Q: What does ML-r²SCAN+rVV10 give for Gd2O2FBr in P4mm, No. 99?
A: The energy difference from the first conduction band to the next with the same spin is 0.03 eV.